# Approximate values from a learned model for real and hypothetical materials

## cesium magnesium palladium fluoride CsMgPdF<sub>6</sub> in No. 74
ML-DFT-r2SCAN results
electron Frohlich coupling: 8

## Tl<sub>2</sub>In<sub>4</sub>Si<sub>3</sub>Br<sub>18</sub> in No. 69
ML-r²SCAN+rVV10 and r²SCAN results
electron Frohlich coupling: 5

## AsN2F5 in Immm
ML-r²SCAN+rVV10 and r²SCAN results
electron Frohlich coupling: 5

## manganese palladium fluoride MnPdF<sub>4</sub> in No. 140
ML-DFT-r2SCAN results
electron Frohlich coupling: 3.4

## ZnInBSe<sub>2</sub>S<sub>2</sub> in No. 36
ML-DFT-r2SCAN results
electron Frohlich coupling: 0.6

## Cd4TeSeS2 in I-4
ML-r²SCAN+rVV10 and r²SCAN results
electron Frohlich coupling: 0.4

## RbBPO<sub>4</sub>F in No. 4
ML-DFT-r2SCAN results
electron Frohlich coupling: 3.5

## Na2InGaO4 in P-3m1
ML-DFT-r2SCAN results
electron Frohlich coupling: 1.5

## strontium magnesium oxide SrMgO<sub>2</sub> in No. 141
ML-DFT-r2SCAN results
electron Frohlich coupling: 2.5

## cesium barium titanium selenide Cs<sub>2</sub>BaTiSe<sub>5</sub> in No. 4
ML-DFT-r2SCAN results
electron Frohlich coupling: 5

## Zn2GeZrS5 in Cmc21
ML-DFT-r2SCAN results
electron Frohlich coupling: 1.6

## KNa<sub>7</sub>Cd<sub>4</sub>Si<sub>4</sub>Se<sub>8</sub>S<sub>8</sub> in No. 5
ML-DFT-r2SCAN results
electron Frohlich coupling: 1.6

## lanthanum samarium oxide LaSmO<sub>3</sub> in No. 161
ML-DFT-r2SCAN results
electron Frohlich coupling: 2.4

## magnesium yttrium oxide Mg<sub>3</sub>Y<sub>2</sub>O<sub>6</sub> in No. 139
ML-DFT-r2SCAN results
electron Frohlich coupling: 3.0

## BiZnO<sub>2</sub>Cl in No. 11
ML-r²SCAN+rVV10 and r²SCAN results
electron Frohlich coupling: 2.7

## lutetium tantalum oxide LuTaO<sub>4</sub> in No. 15
ML-DFT-r2SCAN results
electron Frohlich coupling: 3.6